Note: every value here is a machine-learned estimate of the named method's result; none was calculated or measured. Some random noise has been added.

Turning to one Sb atom in place of a host Si atom at an interface site in the NbNi3/Si(100) stack (remark: an idealized interface), the surrogate r2SCAN segregation energy (energy change on moving the dopant from inside the semiconductor to its most stable interface site) amounts to -1.0 eV.
We report the surrogate r2SCAN dopant segregation energy for one Ta atom in an interstitial position sitting between the LaSi (FeB type) film and the Ge(100) surface (remark: an idealized interface) as about -3.4 eV.
Applied to an extra C atom between lattice sites at the interface of amorphous Al2O3 on Si3Ge(001) (remark: an idealized interface; a learned potential made the glass), surrogate r2SCAN gives the interface segregation energy (lowest-energy interface site minus semiconductor bulk site) as about -4.0 eV.
In this work, the dopant segregation energy (best interface site relative to the semiconductor interior, negative if the interface is preferred) for the ZrNi3/Si(100) interface with a single Mo interstitial (remark: an idealized interface) at the surrogate r2SCAN level is -2.0 eV.
We report the surrogate r2SCAN best-site segregation energy for the C_Si substitutional defect at the buried interface of TiAl (L10)-covered Si(100) (remark: an idealized interface) as about -1.5 eV.
For a single Na interstitial at the plane of contact between Lu3Si5 and Si(111) (remark: an idealized interface), the surrogate r2SCAN energy of segregation (dopant at the optimal interface site minus dopant in the semiconductor) is about 0.2 eV.
